Machine-learning estimates for materials that may not exist (not calculations)

Within ML-r²SCAN+rVV10, Ag6In3Al3Se4S8 in P-1, No. 2 is found to have a highest phonon frequency ω_max of 479 cm⁻¹.